Machine-learning estimates, not calculations

Formula, Functional, Remark, Work of separation [J/m²]
Zr(0001) on LiGaO2(010) (β-NaFeO2 structure), ML-estimated r²SCAN+rVV10, this method failed a lab check: a work of adhesion's change between two substrates, 3.38
film of fcc Cu(100) on monoclinic MnPS3(001), ML-estimated r²SCAN+rVV10, this method failed a lab check: work of separation, 0.77
film of hexagonal Co(0001) on monoclinic BiSe2(100), ML-estimated r²SCAN+rVV10, this method failed a lab check: work of separation, 2.32
film of orthorhombic PtGe(001) on cubic PtP2(100), ML-estimated r²SCAN+rVV10, this method failed a lab check: work of separation, 2.27
film of trigonal Sc2C(0001) on orthorhombic Si2N2O(010), ML-estimated r²SCAN+rVV10, this method failed a lab check: work of separation, 3.12
C2/m BaBiO3(010) on Fddd Ag2SeO4(011), ML-estimated r²SCAN+rVV10, -, 0.97
I4/mcm CuAl2(110) on F-43m TaRuSb(110), ML-estimated r²SCAN+rVV10, this method failed a lab check: work of separation, 2.79
film of orthorhombic Y3Ge4(001) on rhombohedral RbHoO2(10-11), ML-estimated r²SCAN+rVV10, this method failed a lab check: work of separation, 1.12
P63/mcm Y5Ge3(0001) on Pnnm PtGe2(110), ML-estimated r²SCAN+rVV10, -, 2.7
film of hexagonal Ti(10-10) on tetragonal Sr4As2O(001), ML-estimated r²SCAN+rVV10, this method failed a lab check: work of separation, 1.84
film of monoclinic Ni3Sn4(001) on rhombohedral Ni3S2(10-11), ML-estimated r²SCAN+rVV10, -, 1.51
film of cubic ScPt(110) on hexagonal MoP(10-10), ML-estimated r²SCAN+rVV10, -, 3.11
film of cubic LaPd3(110) on orthorhombic P2O5(100), ML-estimated r²SCAN+rVV10, this method failed a lab check: work of separation, 0.85
film of cubic PdCu3(100) on tetragonal Ta5Si3(110), ML-estimated r²SCAN+rVV10, -, 3.99
film of cubic LaSb(100) on tetragonal Ba2OTe(001), ML-estimated r²SCAN+rVV10, this method failed a lab check: work of separation, 0.33
film of orthorhombic Zr3AlN(021) on hexagonal Ru(0001), ML-estimated r²SCAN+rVV10, -, 4.82